Machine-learning estimates, not calculations

wurtzite GaN (P63mc), Re substituting for Ga adjacent to Ge at a site normally held by Ga; surrogate HSE06; binding energy when E_F lies at mid-gap -0.43 eV
monoclinic HfO2 (P21/c), complex of a single Be interstitial and N occupying one O site at nearest-neighbour separation; surrogate HSE06; charge-conserving binding energy for N_O(-1) + Be_i(+2) → N_O–Be_i(+1) 1.26 eV
α-Al2O3, Sc on Al's site next to interstitial O; ML-predicted HSE06; stabilization energy of the pair in Sc_Al(0) + O_i(-2) → Sc_Al–O_i(-2) 0.93 eV
diamond cubic Si (Fd-3m), complex of a single Ag atom replacing Si and the Li_i defect at nearest-neighbour separation; ML-HSE06; complex binding energy for total charge 0 0.85 eV
4H-SiC (P63mc), N substituting for C in the first coordination shell of one Mn atom in an interstitial position; ML-HSE06; reaction energy gain for N_C(+1) + Mn_i(0) → N_C–Mn_i(+1) 0.31 eV
monoclinic ZrO2, C atom at an interstitial site beside substitutional Hf on the Zr sublattice; ML-HSE06; energy released by the reaction Hf_Zr(0) + C_i(-1) → Hf_Zr–C_i(-1) 0.04 eV